## strontium cyanamide (SrCN2) (Pnnm, No. 58)
ML-r²SCANh results
remark: without LO-TO splitting
highest phonon wavenumber at q = 0 (without LO–TO splitting): 2110 cm^-1

## Na2CeTeO6 (R-3, No. 148)
ML-r2SCAN results
remark: without LO-TO splitting
highest phonon wavenumber at q = 0 (without LO–TO splitting): 763 cm^-1

## Nb5Ga5Si2Ge2 (Pmma, No. 51)
ML-r2SCAN results
remark: without LO-TO splitting
highest phonon wavenumber at q = 0 (without LO–TO splitting): 357 cm^-1

## SrCu2Al (R-3m, No. 166)
ML-r2SCAN results
remark: without LO-TO splitting
highest phonon wavenumber at q = 0 (without LO–TO splitting): 297 cm^-1

## SrCoTeS6 (C2, No. 5)
ML-r²SCAN+U results
remark: without LO-TO splitting
highest phonon wavenumber at q = 0 (without LO–TO splitting): 391 cm^-1

## NaCaCoF6 (P321, No. 150)
ML-r²SCAN+U results
remark: without LO-TO splitting
highest phonon wavenumber at q = 0 (without LO–TO splitting): 563 cm^-1

## AgAlGeSe4 (Cm, No. 8)
ML-r²SCANh results
remark: without LO-TO splitting
highest phonon wavenumber at q = 0 (without LO–TO splitting): 383 cm^-1

## Ba2Ni2P2O (C2/m, No. 12)
ML-r2SCAN results
remark: without LO-TO splitting
highest phonon wavenumber at q = 0 (without LO–TO splitting): 465 cm^-1

## Ca6U3Fe6SO22 (Cmcm, No. 63)
ML-r²SCAN+U results
remark: without LO-TO splitting
highest phonon wavenumber at q = 0 (without LO–TO splitting): 784 cm^-1

## Mn3Ge5Se4S6 (Cc)
ML-r2SCAN results
remark: without LO-TO splitting
highest phonon wavenumber at q = 0 (without LO–TO splitting): 348 cm^-1

## InIrSe3 (R-3, No. 148)
ML-r²SCAN+rVV10 results
remark: without LO-TO splitting
highest phonon wavenumber at q = 0 (without LO–TO splitting): 234 cm^-1

## Sr4OF6 (P42/nmc, No. 137)
ML-r2SCAN results
remark: without LO-TO splitting
highest phonon wavenumber at q = 0 (without LO–TO splitting): 424 cm^-1